# Estimates from a network trained on simulations for known or invented materials (not first-principles results)

an ML model of a dielectric-dependent hybrid with spin–orbit coupling predicts that SrZr0.75Hf0.25O3/La0.5Bi0.5Sc0.5Lu0.5O3 on KTaO3(001) (remark: this method failed a lab check) has a barrier height for electrons going from SrZr₀.₇₅Hf₀.₂₅O₃ to La₀.₅Bi₀.₅Sc₀.₅Lu₀.₅O₃ of -0.68 eV.
an ML model of a dielectric-dependent hybrid with spin–orbit coupling predicts that the β-Al₁.₂₅In₀.₅Ga₀.₂₅O₃/β-(AlₓIn₁₋ₓ)₂O₃ (x = 0.75) heterojunction, coherently strained to (010)-oriented β-Al₀.₅In₀.₂₅Ga₁.₂₅O₃ (remark: this method failed a lab check) has a barrier height for electrons going from β-Al₁.₂₅In₀.₅Ga₀.₂₅O₃ to β-Al₁.₅In₀.₅O₃ of 0.41 eV.
an ML model of a dielectric-dependent hybrid with spin–orbit coupling gives β-Al0.75In0.5Ga0.75O3/β-Al0.75Ga1.25O3 on β-AlIn0.5Ga0.5O3(010) (remark: this method failed a lab check) a barrier height for electrons going from β-Al₀.₇₅In₀.₅Ga₀.₇₅O₃ to β-Al₀.₇₅Ga₁.₂₅O₃ of 0.72 eV.
an ML model of a dielectric-dependent hybrid with spin–orbit coupling gives PbTiO3/BaHf0.5Sn0.5O3 on Sr0.5Pb0.5TiO3(001) (remark: this method failed a lab check) a barrier height for electrons going from PbTiO₃ to BaHf₀.₅Sn₀.₅O₃ of 2.97 eV.
an ML model of a dielectric-dependent hybrid with spin–orbit coupling predicts that LaAl0.5Lu0.5O3/SrTiO3 on La0.5Bi0.5In0.5Y0.5O3(001) (remark: this method failed a lab check) has a barrier height for electrons going from LaAl₀.₅Lu₀.₅O₃ to SrTiO₃ of -3.02 eV.
an ML model of a dielectric-dependent hybrid with spin–orbit coupling gives the SrGeO₃/SrₓCa₁₋ₓSnO₃ (x = 0.5) heterojunction, coherently strained to (001)-oriented SrTiO₃ (remark: this method failed a lab check) a barrier height for electrons going from SrGeO₃ to Sr₀.₅Ca₀.₅SnO₃ of 2.06 eV.
an ML model of a dielectric-dependent hybrid with spin–orbit coupling predicts that the β-(InₓGa₁₋ₓ)₂O₃ (x = 0.25)/β-Al₁.₅In₀.₂₅Ga₀.₂₅O₃ heterojunction, coherently strained to (001)-oriented β-Al₀.₅In₀.₂₅Ga₁.₂₅O₃ (remark: this method failed a lab check) has a barrier height for electrons going from β-In₀.₅Ga₁.₅O₃ to β-Al₁.₅In₀.₂₅Ga₀.₂₅O₃ of 1.16 eV.
an ML model of a dielectric-dependent hybrid with spin–orbit coupling gives the Ba₀.₅Sr₀.₅Zr₀.₅Ti₀.₅O₃/KₓNa₁₋ₓSbO₃ (x = 0.5) heterojunction, coherently strained to (001)-oriented Ba₀.₅Sr₀.₅TiO₃ (remark: this method failed a lab check) a barrier height for electrons going from Ba₀.₅Sr₀.₅Zr₀.₅Ti₀.₅O₃ to K₀.₅Na₀.₅SbO₃ of -2.68 eV.
an ML model of a dielectric-dependent hybrid with spin–orbit coupling predicts that the β-(AlₓGa₁₋ₓ)₂O₃ (x = 0.375)/β-(AlₓIn₁₋ₓ)₂O₃ (x = 0.75) heterojunction, coherently strained to (010)-oriented β-Al₁.₅In₀.₂₅Ga₀.₂₅O₃ (remark: this method failed a lab check) has a barrier height for electrons going from β-Al₀.₇₅Ga₁.₂₅O₃ to β-Al₁.₅In₀.₅O₃ of -0.04 eV.
an ML model of a dielectric-dependent hybrid with spin–orbit coupling gives the KₓAg₁₋ₓTaO₃ (x = 0.5)/BaTiO₃ heterojunction, coherently strained to (001)-oriented GdScO₃ (remark: this method failed a lab check) a barrier height for electrons going from K₀.₅Ag₀.₅TaO₃ to BaTiO₃ of -0.28 eV.
an ML model of a dielectric-dependent hybrid with spin–orbit coupling gives the BaZrO₃/BiGaₓIn₁₋ₓO₃ (x = 0.5) heterojunction, coherently strained to (001)-oriented PbZrO₃ (remark: this method failed a lab check) a barrier height for electrons going from BaZrO₃ to BiGa₀.₅In₀.₅O₃ of -1.00 eV.
an ML model of a dielectric-dependent hybrid with spin–orbit coupling predicts that LaInO3/La0.5Bi0.5InO3 on SrTiO3(001) (remark: this method failed a lab check) has a barrier height for electrons going from LaInO₃ to La₀.₅Bi₀.₅InO₃ of -0.43 eV.
an ML model of a dielectric-dependent hybrid with spin–orbit coupling gives the KₓNa₁₋ₓNbO₃ (x = 0.5)/NaTaO₃ heterojunction, coherently strained to (001)-oriented LaSc₀.₅Lu₀.₅O₃ (remark: this method failed a lab check) a barrier height for electrons going from K₀.₅Na₀.₅NbO₃ to NaTaO₃ of 0.79 eV.
an ML model of a dielectric-dependent hybrid with spin–orbit coupling gives the BiInO₃/YLuO₃ heterojunction, coherently strained to (001)-oriented LaLuO₃ (remark: this method failed a lab check) a barrier height for electrons going from BiInO₃ to YLuO₃ of 2.56 eV.
an ML model of a dielectric-dependent hybrid with spin–orbit coupling predicts that the β-Al₀.₅In₀.₂₅Ga₁.₂₅O₃/β-Al₁.₂₅In₀.₂₅Ga₀.₅O₃ heterojunction, coherently strained to (010)-oriented β-Al₀.₇₅Ga₁.₂₅O₃ (remark: this method failed a lab check) has a barrier height for electrons going from β-Al₀.₅In₀.₂₅Ga₁.₂₅O₃ to β-Al₁.₂₅In₀.₂₅Ga₀.₅O₃ of 0.55 eV.
an ML model of a dielectric-dependent hybrid with spin–orbit coupling gives the BiGaO₃/AgTaO₃ heterojunction, coherently strained to (001)-oriented K₀.₅Ag₀.₅NbO₃ (remark: this method failed a lab check) a barrier height for electrons going from BiGaO₃ to AgTaO₃ of -0.04 eV.